Task: estimate the ML-r²SCAN result for NbIr on GaN(000-1).
Answer: interfacial energy 1.1 J m-2

Task: estimate the ML-HSEsol result for BaPbSc2Se2S4 [Pmn21].
Answer: high-frequency relative permittivity 7.9

Q: What does ML-r²SCAN+rVV10 give for Rb3SnPdBr5Cl4 [Pm-3m]?
A: The predicted band gap E_g is 0.6 eV.

Task: estimate the ML-r²SCAN+rVV10 with HSE06 band edges result for CaMg2Sb2(0001) with a LaS(100) overlayer, lattice match 2 (remark: this method failed a lab check).
Answer: electron injection barrier 0.2 eV